amorphous Te0.78As0.16Sb0.06 / ML-r²SCAN+rVV10 (remark: a learned potential made the glass) / mass density 5.66 g/cm3
amorphous Al47Sb44Y9 oxynitride with 35% N / an ML model of a learned potential / mass density 4.50 g/cm3
tetragonal TiPdO4 [I41/a, no. 88] / ML-r2SCAN meta-GGA (remark: without LO-TO splitting) / highest optical phonon frequency at Γ 745 cm^-1
tetragonal Pt4AgRh5 [P4/m, no. 83], (100) face / ML-r2SCAN meta-GGA / surface energy σ 2.14 J m-2
hexagonal Pt [P63/mmc, no. 194], V at infinite dilution / ML-r2SCAN meta-GGA / heat of solution with respect to the pure elemental solute -2.56 eV
amorphous Ca0.7Zr0.19Ni0.11 / ML-r2SCAN meta-GGA (remark: a learned potential made the glass) / energy of formation 0.10 eV atom⁻¹
F-43m ZnTe(110) on Pna21 MgSiN2(010) / ML-r²SCAN+rVV10 (remark: this method failed a lab check) / work of separation per unit area 0.58 J m-2
orthorhombic BiBa2RbTe [Pnma, no. 62] / ML-r²SCAN+rVV10, without spin-orbit coupling, averaged at 300 K, over all directions / ⟨mh*⟩ 1.50 m₀
Fe(110) [Im-3m]/As2S3(010) [P21/c] stack / ML-r²SCAN+rVV10 with HSE06 band edges (remark: this method failed a lab check) / n-type Schottky barrier 1.60 eV
monoclinic Zr3CrO3N3 [C2/c, no. 15] / ML-r2SCAN meta-GGA / ΔEf -2.40 eV atom⁻¹
Cu4TaSe4 [P-43m] / ML-r2SCAN meta-GGA / shear elastic modulus 23.6 GPa
Ga2Sc3AgGe4 [P-4m2] / ML-r2SCAN meta-GGA / predicted band gap 0.00 eV